Approximate values from a learned model for real and hypothetical materials (not calculations):

Formula	Symmetry	Functional	Hole density of states mass [m_e]
Al₄MoO₅SnTe₇Zr	Pmn2₁	ML-r2SCAN	2.0
Ca4SbO2Cl	I4/mmm	ML-r2SCAN	1.2
Ag₃Cl₂₇In₇Na₇Ru	P1	ML-r2SCAN+rVV10	12
RbCuAsCl6	C2	ML-r2SCAN+rVV10	10
I₆K₂NaY	Fm3̄m	ML-r2SCAN+rVV10	5
Ag₆CoIn₃S₇Te	P1̄	ML-r2SCAN+rVV10	2.9
Ba₂O₆TiW	Immm	ML-r2SCAN+U	4
AsCl₂GaHg	P1̄	ML-r2SCAN	2.0